Estimated by a model fitted to DFT

When B on C's site next to Cl on C's site in 3C-SiC [F-43m] is calculated with ML-estimated HSE06, the complex binding energy for neutral defects (isolated defects minus complex) is 2.37 eV. We ran ML-estimated HSE06 on the Fe–Te complex (Fe_Ga–Te_N) in gallium(III) nitride and found that its complex binding energy for Fermi level in the middle of the gap (isolated defects minus complex) is 0.32 eV. We ran estimated HSE06 on the Ga–K complex (Ga_As–K_i) in aluminum arsenide and found that its complex binding energy for Fermi level at the valence band maximum (isolated defects minus complex) is 0.04 eV. When the C–P complex (C_O–P_Hf) in monoclinic hafnium dioxide [No. 14] is calculated with ML-estimated HSE06, the complex binding energy for C_O^2- + P_Hf^+ ⇌ (C_O–P_Hf)^- (isolated defects minus complex) is 2.57 eV. When the Re–Te complex (Re_Si–Te_Si) in silicon is calculated with ML-HSE06, the complex binding energy for Re_Si^+ + Te_Si^2+ ⇌ (Re_Si–Te_Si)^3+ (isolated defects minus complex) is 0.18 eV. When the Ta–Y complex (Ta_Sr–Y_Sr) in tetragonal strontium titanium oxide [No. 140] is calculated with surrogate HSE06, the complex binding energy for Ta_Sr^2+ + Y_Sr^+ ⇌ (Ta_Sr–Y_Sr)^3+ (isolated defects minus complex) is -0.11 eV. We ran surrogate HSE06 on the Cl–Mn complex (Cl_Te–Mn_i) in cadmium telluride and found that its complex binding energy for neutral defects (isolated defects minus complex) is 0.47 eV. We ran ML-estimated HSE06 on the Si–Be complex (Si_Al–Be_i) in aluminum nitride and found that its complex binding energy for Si_Al^+ + Be_i^0 ⇌ (Si_Al–Be_i)^+ (isolated defects minus complex) is 0.31 eV. When the Cu–Fe complex (Cu_In–Fe_Ga) in CuAu-I ordered InGaAs2 [No. 115] (an ordered alloy) is calculated with ML-HSE06, the complex binding energy for Cu_In^2- + Fe_Ga^0 ⇌ (Cu_In–Fe_Ga)^2- (isolated defects minus complex) is 0.02 eV. We ran estimated HSE06 on Cl on O's site next to Sr on Si's site in HfSiO4 [I41/amd] and found that its complex binding energy for Cl_O^+ + Sr_Si^+ ⇌ (Cl_O–Sr_Si)^2+ (isolated defects minus complex) is 1.1 eV. We ran ML-estimated HSE06 on the F–Ga complex (F_O–Ga_O) in HZO [No. 7] (an ordered alloy) and found that its complex binding energy for F_O^+ + Ga_O^3+ ⇌ (F_O–Ga_O)^4+ (isolated defects minus complex) is -0.16 eV. We ran ML-HSE06 on the P–Te complex (P_Mg–Te_O) in magnesia and found that its complex binding energy for P_Mg^+ + Te_O^0 ⇌ (P_Mg–Te_O)^+ (isolated defects minus complex) is 1.44 eV. We ran ML-estimated HSE06 on Al on Si's site next to Nb on Si's site in alpha-quartz SiO2 [P3221] and found that its complex binding energy for Al_Si^0 + Nb_Si^+ ⇌ (Al_Si–Nb_Si)^+ (isolated defects minus complex) is 0.32 eV. When S on Te's site next to interstitial vanadium (V, which isn't a vacancy) in ZnTe [F-43m] is calculated with surrogate HSE06, the complex binding energy for neutral defects (isolated defects minus complex) is 0.36 eV. We ran ML-predicted HSE06 on the F–Li complex (F_i–Li_i) in alpha-aluminium oxide and found that its complex binding energy for neutral defects (isolated defects minus complex) is 7.07 eV. We ran estimated HSE06 on the Ga–P complex (Ga_F–P_Ca) in calcium fluoride [No. 225] and found that its complex binding energy for Ga_F^4+ + P_Ca^+ ⇌ (Ga_F–P_Ca)^5+ (isolated defects minus complex) is 1 eV.